Machine-learning estimates for materials that may not exist.

Crystal  Symmetry  Functional  Double refraction at long wavelengths
Cr$_{3}$HfSr$_{2}$Ba$_{3}$O$_{13}$  P2$_{1}$  ML-r2SCAN+U shifted to the HSE06 gap  0.18
C$_{23}$H$_{30}$O$_{9}$  P2$_{1}$2$_{1}$2$_{1}$  ML-r2SCAN+rVV10 shifted to the HSE06 gap  0.11
C$_{7}$H$_{6}$BIO$_{2}$  P2$_{1}$/c  ML-r2SCAN+rVV10 shifted to the HSE06 gap  0.3
CrIn$_{3}$Mg$_{2}$Te$_{8}$  R$\bar{3}$m  ML-r2SCAN shifted to the HSE06 gap  0.06
LuNbO$_{4}$ (lutetium niobate)  I4$_{1}$md  ML-r2SCAN shifted to the HSE06 gap  0.10
ordered Cd$_{0.5}$Zn$_{0.5}$Sr$_{7}$O$_{8}$  P4/mmm  ML-r2SCAN shifted to the HSE06 gap  0.003
PdKIO$_{6}$  P312  ML-r2SCAN shifted to the HSE06 gap  0.3
Te$_{2}$SnO$_{5}$  Cmc2$_{1}$  ML-r2SCAN shifted to the HSE06 gap  0.11
Al$_{7}$K$_{3}$S$_{12}$  P2$_{1}$  ML-r2SCAN shifted to the HSE06 gap  0.019
In$_{5}$TeP$_{6}$O$_{24}$  R3  ML-r2SCAN+U shifted to the HSE06 gap  0.04
ordered Cd$_{0.75}$Hg$_{0.25}$Br$_{2}$  R$\bar{3}$m  ML-r2SCAN+rVV10 shifted to the HSE06 gap  0.04
AgTlZr$_{2}$Rb$_{3}$Fr$_{3}$S$_{8}$  C2/m  ML-r2SCAN shifted to the HSE06 gap  0.09
Na3LiHf2O6  P2  ML-r2SCAN shifted to the HSE06 gap  0.05
C$_{22}$H$_{24}$Mg$_{2}$N$_{10}$O$_{12}$S$_{2}$  P$\bar{1}$  ML-r2SCAN+rVV10 shifted to the HSE06 gap  0.4
C$_{9}$H$_{13}$N$_{3}$OSeSn  P2$_{1}$/m  ML-r2SCAN+rVV10 shifted to the HSE06 gap  0.3
CdFeSe$_{2}$  P3m1  ML-r2SCAN+rVV10 shifted to the HSE06 gap  0.11
C4H18B2Zn2  P21/c  ML-r2SCAN+rVV10 shifted to the HSE06 gap  0.04
Cr$_{2}$PdNa$_{2}$O$_{6}$  P$\bar{1}$  ML-r2SCAN+U shifted to the HSE06 gap  0.3
HfCa$_{2}$S$_{4}$  Pbam  ML-r2SCAN+rVV10 shifted to the HSE06 gap  0.10
RhBO3  R-3c  ML-r2SCAN+rVV10 shifted to the HSE06 gap  0.10
Tl$_{5}$U$_{2}$Sc$_{3}$SrS$_{12}$  P$\bar{1}$  ML-r2SCAN+rVV10 shifted to the HSE06 gap  0.11
CaTlF$_{5}$  C2/c  ML-r2SCAN shifted to the HSE06 gap  0.04
C$_{14}$H$_{20}$CuRh$_{10}$O$_{8}$  P$\bar{1}$  ML-r2SCAN+rVV10 shifted to the HSE06 gap  0.3
Tl$_{14}$H$_{12}$O$_{3}$  P$\bar{1}$  ML-r2SCAN+rVV10 shifted to the HSE06 gap  0.10